an ML model of a dielectric-dependent hybrid+SOC predicts that BaHf<sub>0.5</sub>Sn<sub>0.5</sub>O<sub>3</sub>/BaTiO<sub>3</sub>, strained to PbHf<sub>0.25</sub>Sn<sub>0.75</sub>O<sub>3</sub> (001) (remark: this method failed a lab check) has a ΔE<sub>v</sub> (BaHf<sub>0.5</sub>Sn<sub>0.5</sub>O<sub>3</sub> relative to BaTiO<sub>3</sub>) of -0.83 eV. an ML model of a dielectric-dependent hybrid+SOC gives β-AlGaO<sub>3</sub>/β-Ga<sub>2</sub>O<sub>3</sub>, strained to β-Ga<sub>2</sub>O<sub>3</sub> (−201) (remark: this method failed a lab check) a ΔE<sub>v</sub> (β-AlGaO<sub>3</sub> relative to β-Ga<sub>2</sub>O<sub>3</sub>) of -0.18 eV. an ML model of a dielectric-dependent hybrid+SOC gives KTa0.5Nb0.5O3/Sr0.5Ca0.5TiO3 on BiScO3(001) (remark: this method failed a lab check) a ΔE<sub>v</sub> (KTa<sub>0.5</sub>Nb<sub>0.5</sub>O<sub>3</sub> relative to Sr<sub>0.5</sub>Ca<sub>0.5</sub>TiO<sub>3</sub>) of -0.14 eV. an ML model of a dielectric-dependent hybrid+SOC predicts that AgNbO<sub>3</sub>/PbHf<sub>0.75</sub>Ti<sub>0.25</sub>O<sub>3</sub>, strained to SrTiO<sub>3</sub> (001) (remark: this method failed a lab check) has a ΔE<sub>v</sub> (AgNbO<sub>3</sub> relative to PbHf<sub>0.75</sub>Ti<sub>0.25</sub>O<sub>3</sub>) of -0.09 eV. an ML model of a dielectric-dependent hybrid+SOC gives Ba0.5Sr0.5Sn0.25Ti0.75O3/BaSn0.25Ti0.75O3 on Sr0.5Pb0.5SnO3(001) (remark: this method failed a lab check) a ΔE<sub>v</sub> (Ba<sub>0.5</sub>Sr<sub>0.5</sub>Sn<sub>0.25</sub>Ti<sub>0.75</sub>O<sub>3</sub> relative to BaSn<sub>0.25</sub>Ti<sub>0.75</sub>O<sub>3</sub>) of 0.08 eV. an ML model of a dielectric-dependent hybrid+SOC predicts that BiScO3/BaSn0.5Ge0.5O3 on NaTa0.5Nb0.5O3(001) (remark: this method failed a lab check) has a ΔE<sub>v</sub> (BiScO<sub>3</sub> relative to BaSn<sub>0.5</sub>Ge<sub>0.5</sub>O<sub>3</sub>) of 1.25 eV. an ML model of a dielectric-dependent hybrid+SOC predicts that Sr<sub>0.5</sub>Pb<sub>0.5</sub>Hf<sub>0.75</sub>Sn<sub>0.25</sub>O<sub>3</sub>/SrSnO<sub>3</sub>, strained to PbTiO<sub>3</sub> (001) (remark: this method failed a lab check) has a ΔE<sub>v</sub> (Sr<sub>0.5</sub>Pb<sub>0.5</sub>Hf<sub>0.75</sub>Sn<sub>0.25</sub>O<sub>3</sub> relative to SrSnO<sub>3</sub>) of 1.49 eV. an ML model of a dielectric-dependent hybrid+SOC gives SrHf<sub>0.75</sub>Sn<sub>0.25</sub>O<sub>3</sub>/CaTiO<sub>3</sub>, strained to AgNbO<sub>3</sub> (001) (remark: this method failed a lab check) a ΔE<sub>v</sub> (SrHf<sub>0.75</sub>Sn<sub>0.25</sub>O<sub>3</sub> relative to CaTiO<sub>3</sub>) of -0.63 eV. an ML model of a dielectric-dependent hybrid+SOC predicts that β-(Al<sub>0.125</sub>Ga<sub>0.875</sub>)<sub>2</sub>O<sub>3</sub>/β-Al<sub>0.75</sub>In<sub>0.5</sub>Ga<sub>0.75</sub>O<sub>3</sub>, strained to β-Al<sub>1.5</sub>In<sub>0.25</sub>Ga<sub>0.25</sub>O<sub>3</sub> (−201) (remark: this method failed a lab check) has a ΔE<sub>v</sub> (β-Al<sub>0.25</sub>Ga<sub>1.75</sub>O<sub>3</sub> relative to β-Al<sub>0.75</sub>In<sub>0.5</sub>Ga<sub>0.75</sub>O<sub>3</sub>) of -0.38 eV. an ML model of a dielectric-dependent hybrid+SOC predicts that CaSn<sub>0.25</sub>Ti<sub>0.75</sub>O<sub>3</sub>/Ba<sub>0.5</sub>Pb<sub>0.5</sub>HfO<sub>3</sub>, strained to KTaO<sub>3</sub> (001) (remark: this method failed a lab check) has a ΔE<sub>v</sub> (CaSn<sub>0.25</sub>Ti<sub>0.75</sub>O<sub>3</sub> relative to Ba<sub>0.5</sub>Pb<sub>0.5</sub>HfO<sub>3</sub>) of -0.74 eV. an ML model of a dielectric-dependent hybrid+SOC gives SrSnO<sub>3</sub>/K<sub>0.5</sub>Ag<sub>0.5</sub>NbO<sub>3</sub>, strained to NdInO<sub>3</sub> (001) (remark: this method failed a lab check) a ΔE<sub>v</sub> (SrSnO<sub>3</sub> relative to K<sub>0.5</sub>Ag<sub>0.5</sub>NbO<sub>3</sub>) of -0.97 eV. an ML model of a dielectric-dependent hybrid+SOC predicts that β-Al0.5In0.5GaO3/β-Al0.75Ga1.25O3 on β-Al0.75Ga1.25O3(−201) (remark: this method failed a lab check) has a ΔE<sub>v</sub> (β-Al<sub>0.5</sub>In<sub>0.5</sub>GaO<sub>3</sub> relative to β-Al<sub>0.75</sub>Ga<sub>1.25</sub>O<sub>3</sub>) of 0.60 eV. an ML model of a dielectric-dependent hybrid+SOC predicts that K<sub>0.5</sub>Ag<sub>0.5</sub>TaO<sub>3</sub>/YInO<sub>3</sub>, strained to KTaO<sub>3</sub> (001) (remark: this method failed a lab check) has a ΔE<sub>v</sub> (K<sub>0.5</sub>Ag<sub>0.5</sub>TaO<sub>3</sub> relative to YInO<sub>3</sub>) of 0.11 eV. an ML model of a dielectric-dependent hybrid+SOC gives LaScO3/CaSnO3 on BaSnO3(001) (remark: this method failed a lab check) a ΔE<sub>v</sub> (LaScO<sub>3</sub> relative to CaSnO<sub>3</sub>) of 0.64 eV. an ML model of a dielectric-dependent hybrid+SOC predicts that β-Al0.25In0.5Ga1.25O3/β-AlIn0.25Ga0.75O3 on β-Al0.5Ga1.5O3(010) (remark: this method failed a lab check) has a ΔE<sub>v</sub> (β-Al<sub>0.25</sub>In<sub>0.5</sub>Ga<sub>1.25</sub>O<sub>3</sub> relative to β-AlIn<sub>0.25</sub>Ga<sub>0.75</sub>O<sub>3</sub>) of 0.25 eV. an ML model of a dielectric-dependent hybrid+SOC predicts that β-(Al<sub>0.75</sub>Ga<sub>0.25</sub>)<sub>2</sub>O<sub>3</sub>/β-(Al<sub>0.375</sub>Ga<sub>0.625</sub>)<sub>2</sub>O<sub>3</sub>, strained to β-Al<sub>0.25</sub>In<sub>0.25</sub>Ga<sub>1.5</sub>O<sub>3</sub> (001) (remark: this method failed a lab check) has a ΔE<sub>v</sub> (β-Al<sub>1.5</sub>Ga<sub>0.5</sub>O<sub>3</sub> relative to β-Al<sub>0.75</sub>Ga<sub>1.25</sub>O<sub>3</sub>) of -0.22 eV. an ML model of a dielectric-dependent hybrid+SOC predicts that β-(Al<sub>0.125</sub>Ga<sub>0.875</sub>)<sub>2</sub>O<sub>3</sub>/β-Al<sub>0.75</sub>In<sub>0.25</sub>ScO<sub>3</sub>, strained to β-Al<sub>0.5</sub>Ga<sub>1.5</sub>O<sub>3</sub> (−201) (remark: this method failed a lab check) has a ΔE<sub>v</sub> (β-Al<sub>0.25</sub>Ga<sub>1.75</sub>O<sub>3</sub> relative to β-Al<sub>0.75</sub>In<sub>0.25</sub>ScO<sub>3</sub>) of 0.00 eV. an ML model of a dielectric-dependent hybrid+SOC predicts that KTaO<sub>3</sub>/BiGa<sub>0.25</sub>Sc<sub>0.75</sub>O<sub>3</sub>, strained to Ba<sub>0.5</sub>Pb<sub>0.5</sub>Zr<sub>0.5</sub>Ti<sub>0.5</sub>O<sub>3</sub> (001) (remark: this method failed a lab check) has a ΔE<sub>v</sub> (KTaO<sub>3</sub> relative to BiGa<sub>0.25</sub>Sc<sub>0.75</sub>O<sub>3</sub>) of -0.65 eV. an ML model of a dielectric-dependent hybrid+SOC gives PbZrO<sub>3</sub>/Y<sub>0.5</sub>Bi<sub>0.5</sub>ScO<sub>3</sub>, strained to SrHf<sub>0.5</sub>Ge<sub>0.5</sub>O<sub>3</sub> (001) (remark: this method failed a lab check) a ΔE<sub>v</sub> (PbZrO<sub>3</sub> relative to Y<sub>0.5</sub>Bi<sub>0.5</sub>ScO<sub>3</sub>) of 0.00 eV. an ML model of a dielectric-dependent hybrid+SOC gives PbTi<sub>0.25</sub>Ge<sub>0.75</sub>O<sub>3</sub>/NaTa<sub>0.25</sub>Sb<sub>0.75</sub>O<sub>3</sub>, strained to SrTiO<sub>3</sub> (001) (remark: this method failed a lab check) a ΔE<sub>v</sub> (PbTi<sub>0.25</sub>Ge<sub>0.75</sub>O<sub>3</sub> relative to NaTa<sub>0.25</sub>Sb<sub>0.75</sub>O<sub>3</sub>) of 1.61 eV. an ML model of a dielectric-dependent hybrid+SOC gives β-Ga<sub>2</sub>O<sub>3</sub>/β-(Al<sub>0.75</sub>Ga<sub>0.25</sub>)<sub>2</sub>O<sub>3</sub>, strained to β-Al<sub>1.5</sub>In<sub>0.25</sub>Ga<sub>0.25</sub>O<sub>3</sub> (−201) (remark: this method failed a lab check) a ΔE<sub>v</sub> (β-Ga<sub>2</sub>O<sub>3</sub> relative to β-Al<sub>1.5</sub>Ga<sub>0.5</sub>O<sub>3</sub>) of 0.40 eV. an ML model of a dielectric-dependent hybrid+SOC predicts that SrTi<sub>0.75</sub>Ge<sub>0.25</sub>O<sub>3</sub>/BiAlO<sub>3</sub>, strained to SrHf<sub>0.25</sub>Ti<sub>0.75</sub>O<sub>3</sub> (001) (remark: this method failed a lab check) has a ΔE<sub>v</sub> (SrTi<sub>0.75</sub>Ge<sub>0.25</sub>O<sub>3</sub> relative to BiAlO<sub>3</sub>) of -0.42 eV. an ML model of a dielectric-dependent hybrid+SOC gives SrSnO<sub>3</sub>/La<sub>0.5</sub>Y<sub>0.5</sub>ScO<sub>3</sub>, strained to PrScO<sub>3</sub> (001) (remark: this method failed a lab check) a ΔE<sub>v</sub> (SrSnO<sub>3</sub> relative to La<sub>0.5</sub>Y<sub>0.5</sub>ScO<sub>3</sub>) of -0.71 eV. an ML model of a dielectric-dependent hybrid+SOC predicts that SrZrO<sub>3</sub>/KNbO<sub>3</sub>, strained to La<sub>0.5</sub>Bi<sub>0.5</sub>GaO<sub>3</sub> (001) (remark: this method failed a lab check) has a ΔE<sub>v</sub> (SrZrO<sub>3</sub> relative to KNbO<sub>3</sub>) of -0.27 eV. an ML model of a dielectric-dependent hybrid+SOC gives KTaO<sub>3</sub>/Ca<sub>0.5</sub>Pb<sub>0.5</sub>SnO<sub>3</sub>, strained to K<sub>0.5</sub>Ag<sub>0.5</sub>NbO<sub>3</sub> (001) (remark: this method failed a lab check) a ΔE<sub>v</sub> (KTaO<sub>3</sub> relative to Ca<sub>0.5</sub>Pb<sub>0.5</sub>SnO<sub>3</sub>) of -0.85 eV. an ML model of a dielectric-dependent hybrid+SOC predicts that La<sub>0.5</sub>Bi<sub>0.5</sub>AlO<sub>3</sub>/CaGeO<sub>3</sub>, strained to NdGaO<sub>3</sub> (001) (remark: this method failed a lab check) has a ΔE<sub>v</sub> (La<sub>0.5</sub>Bi<sub>0.5</sub>AlO<sub>3</sub> relative to CaGeO<sub>3</sub>) of 0.53 eV. an ML model of a dielectric-dependent hybrid+SOC predicts that SrHf0.5Ti0.5O3/PbTiO3 on PbSnO3(001) (remark: this method failed a lab check) has a ΔE<sub>v</sub> (SrHf<sub>0.5</sub>Ti<sub>0.5</sub>O<sub>3</sub> relative to PbTiO<sub>3</sub>) of -1.24 eV. an ML model of a dielectric-dependent hybrid+SOC gives β-Al0.5In0.25Ga1.25O3/β-Al1.5In0.5O3 on β-Al0.25Ga1.75O3(010) (remark: this method failed a lab check) a ΔE<sub>v</sub> (β-Al<sub>0.5</sub>In<sub>0.25</sub>Ga<sub>1.25</sub>O<sub>3</sub> relative to β-Al<sub>1.5</sub>In<sub>0.5</sub>O<sub>3</sub>) of 0.34 eV. an ML model of a dielectric-dependent hybrid+SOC gives Sr<sub>0.5</sub>Ca<sub>0.5</sub>HfO<sub>3</sub>/BaZr<sub>0.75</sub>Sn<sub>0.25</sub>O<sub>3</sub>, strained to LaGa<sub>0.75</sub>Sc<sub>0.25</sub>O<sub>3</sub> (001) (remark: this method failed a lab check) a ΔE<sub>v</sub> (Sr<sub>0.5</sub>Ca<sub>0.5</sub>HfO<sub>3</sub> relative to BaZr<sub>0.75</sub>Sn<sub>0.25</sub>O<sub>3</sub>) of 0.04 eV. an ML model of a dielectric-dependent hybrid+SOC gives β-Al0.25In0.25Ga1.5O3/β-Al1.5In0.25Ga0.25O3 on β-Al0.5Ga1.5O3(010) (remark: this method failed a lab check) a ΔE<sub>v</sub> (β-Al<sub>0.25</sub>In<sub>0.25</sub>Ga<sub>1.5</sub>O<sub>3</sub> relative to β-Al<sub>1.5</sub>In<sub>0.25</sub>Ga<sub>0.25</sub>O<sub>3</sub>) of 0.23 eV. an ML model of a dielectric-dependent hybrid+SOC gives PbSnO<sub>3</sub>/YScO<sub>3</sub>, strained to NdScO<sub>3</sub> (001) (remark: this method failed a lab check) a ΔE<sub>v</sub> (PbSnO<sub>3</sub> relative to YScO<sub>3</sub>) of 0.51 eV. an ML model of a dielectric-dependent hybrid+SOC predicts that Ba<sub>0.5</sub>Pb<sub>0.5</sub>ZrO<sub>3</sub>/Sr<sub>0.5</sub>Ca<sub>0.5</sub>Sn<sub>0.25</sub>Ti<sub>0.75</sub>O<sub>3</sub>, strained to BiScO<sub>3</sub> (001) (remark: this method failed a lab check) has a ΔE<sub>v</sub> (Ba<sub>0.5</sub>Pb<sub>0.5</sub>ZrO<sub>3</sub> relative to Sr<sub>0.5</sub>Ca<sub>0.5</sub>Sn<sub>0.25</sub>Ti<sub>0.75</sub>O<sub>3</sub>) of 0.63 eV.